Surrogate-model predictions

ThNi2 (10-11)/SrS (100) interface by ML-predicted r2SCAN+rVV10 (remark: this method failed a lab check: work of separation) -> work of separation 0.9 J m⁻²
P63/mmc Ti2GaN(10-11) on P6/mmm AlB2(0001) by ML-predicted r2SCAN+rVV10 -> work of separation 3.8 J m⁻²
AlB2-type YSi2 (11-20)/Rb2Se3 (110) interface by ML-predicted r2SCAN+rVV10 (remark: this method failed a lab check: work of separation) -> work of separation 0.6 J m⁻²
Fm-3m Co2MnSi(110) on I-42d MgGeP2(001) by ML-predicted r2SCAN+rVV10 (remark: this method failed a lab check: work of separation) -> work of separation 2.4 J m⁻²
Y5Ge3 (10-10)/TiRe (110) interface by ML-predicted r2SCAN+rVV10 -> work of separation 3.7 J m⁻²
V3Sb (110)/ThTe (110) interface by ML-predicted r2SCAN+rVV10 -> work of separation 3 J m⁻²
Co2MnGa (111)/BaSe (100) interface by ML-predicted r2SCAN+rVV10 (remark: this method failed a lab check: work of separation) -> work of separation 1.3 J m⁻²
Ni2In3 (0001)/OsSb2 (010) interface by ML-predicted r2SCAN+rVV10 (remark: this method failed a lab check: work of separation) -> work of separation 1.7 J m⁻²